Estimated by a model fitted to DFT

{"formula": "4H-SiC", "case": "In on Si's site next to Te on Si's site", "xc": "ML-predicted HSE06", "remark": "shallow levels aren't counted", "0/-1 level, VBM-referenced [eV]": 2.69}